Properties predicted by machine learning for materials that may not exist (not calculations).

Crystal	Space group	Theory	αel [Å³ per formula unit]
monoclinic Y2TiO5	P21/c, no. 14	ML-r2SCAN and HSE06	12.7
monoclinic Rb6SrPd3O7	Cc, no. 9	ML-HSE06 hybrid DFT	36.3
Ca8Ta6Zn3In4O32	R-3	ML-HSE06 hybrid DFT	53.6
monoclinic C4H12Cl4S2Sn	P21/c, no. 14	ML-r2SCAN and r2SCAN+rVV10	28.1
monoclinic BeLaGaTe2Se2	C2, no. 5	ML-r2SCAN and r2SCAN+rVV10	32.7
orthorhombic Gd(SeO3)Cl	Pnnm, no. 58	ML-r2SCAN meta-GGA	11.9
triclinic MgMnB2O5	P-1, no. 2	ML-r2SCAN+U and HSE06	8.1
orthorhombic Ag2CdGeSe4	Pna21, no. 33	ML-HSE06 hybrid DFT	33.4
Ba3SrY2Sc2O10	Cm	ML-r2SCAN and r2SCAN+rVV10	33.0
orthorhombic Sr2YScS5	Cmc21, no. 36	ML-r2SCAN and r2SCAN+rVV10	30.4
monoclinic CsMgPS4	P21/m, no. 11	ML-HSE06 hybrid DFT	21.5
trigonal SrCo2F6	P-31m, no. 162	ML-r2SCAN+U and HSE06	8.6